Surrogate-model predictions

compound  theory  remark  interfacial work of separation [J/m^2]
rhombohedral AgScO2 (0001) grown on orthorhombic Au2O3 (100)  estimated r2SCAN+rVV10  -  1.9
cubic LaPd3 (111) grown on delafossite PtCoO2 (0001)  estimated r2SCAN+rVV10  -  4.4
cubic ScPt3 (110) grown on hexagonal K3Bi (10-10)  estimated r2SCAN+rVV10  this method failed a lab check: work of separation  1.5
Cmcm HfTe5(010) on I4/m Ti4O5(100)  estimated r2SCAN+rVV10  -  1.2
hexagonal NbAu2 (11-20) grown on cubic antiperovskite Ca3PN (110)  estimated r2SCAN+rVV10  this method failed a lab check: work of separation  1.5
Ti(0001) on NaTaO3(120) (orthorhombic perovskite structure)  estimated r2SCAN+rVV10  this method failed a lab check: a work of adhesion's change between two substrates  2.3
Li (110)–Fe2P-structured Pd2Si (0001) interface  estimated r2SCAN+rVV10  this method has passed no lab check, and failed one on pairs that react  2.3
cubic AlAs (111)B grown on rock-salt KH (100)  estimated r2SCAN+rVV10  -  1
tetragonal ZnGa2Se4 (001) grown on chalcopyrite CaGeN2 (001)  estimated r2SCAN+rVV10  -  1.7
Sb(0001) on Nb2O5(110) (B-type pentoxide structure)  estimated r2SCAN+rVV10  this method failed a lab check: a work of adhesion's change between two substrates  0.4
cubic Rb2Se (110) grown on tetragonal HgCdTe2 (100) [zincblende (110)]  estimated r2SCAN+rVV10  -  0.5
I4/mmm Pa(110) on I4122 CdAs2(110)  estimated r2SCAN+rVV10  this method failed a lab check: work of separation  2.6
antifluorite K2Te (110) grown on ilmenite-type CaSnO3 (10-14)  estimated r2SCAN+rVV10  -  0.9
α-Ga (100) grown on orthorhombic BeSiN2 (010)  estimated r2SCAN+rVV10  this method failed a lab check: work of separation  1.4
tetragonal Nb5Te4 (110) grown on fcc Cu (100)  estimated r2SCAN+rVV10  -  1.5
Cd (0001)–FeB-structured TiB (101) interface  estimated r2SCAN+rVV10  this method has passed no lab check, and failed one on pairs that react  2.1
cubic TaC (100) grown on hexagonal TaSi2 (10-10)  estimated r2SCAN+rVV10  -  2.7
P63/mmc Os(10-10) on P-6m2 NbN(10-10)  estimated r2SCAN+rVV10  -  3.4
rhombohedral NaInSe2 (10-14) grown on hexagonal SrP (10-10)  estimated r2SCAN+rVV10  -  1
fcc Rh (111) grown on rhombohedral KSmS2 (0001)  estimated r2SCAN+rVV10  this method failed a lab check: work of separation  0.4
orthorhombic BaPd (010) grown on orthorhombic NbB (010)  estimated r2SCAN+rVV10  -  2.1
I4/m Nb5Te4(110) on P4/mmm TaRu(101)  estimated r2SCAN+rVV10  -  2.1
CuPd (110)–BaO-terminated cubic perovskite-structured BaTiO3 (001) interface  estimated r2SCAN+rVV10  this method failed a lab check: a work of adhesion's change between two substrates  0.9
fcc Rh (111) grown on layered LiNbO2 (0001)  estimated r2SCAN+rVV10  this method failed a lab check: work of separation  1.2
Pnma Pd3B(001) on Pm-3m YMg(100)  estimated r2SCAN+rVV10  -  3.5
tetragonal HgI2 (001) grown on tetragonal NaMgAs (001)  estimated r2SCAN+rVV10  -  0.4
hexagonal Ta3AlC2 (0001) grown on hexagonal Ru (10-10)  estimated r2SCAN+rVV10  -  6.2
fcc Pt (110) grown on cubic MgAl2O4 (100)  estimated r2SCAN+rVV10  this method failed a lab check: work of separation  1.7
β-WP2 (010) grown on trigonal SnSe2 (0001)  estimated r2SCAN+rVV10  this method failed a lab check: work of separation  0.2
cubic Cu3Au (100) grown on tetragonal ZrSiS (001)  estimated r2SCAN+rVV10  -  1.5
rhombohedral NdAlO3 (11-20) grown on rhombohedral BiAlO3 (11-20)  estimated r2SCAN+rVV10  -  3.2
Sr (111)–TiAl-terminated antiperovskite-structured Ti3AlC (111) interface  estimated r2SCAN+rVV10  this method has passed no lab check, and failed one on pairs that react  1.7